Calculated results with some random noise added

With approximate r2SCAN, we obtain for Ge(i) with charge 0 in α-Al2O3 a long-range migration barrier (within the (0 0 1) plane) of 2.47 eV.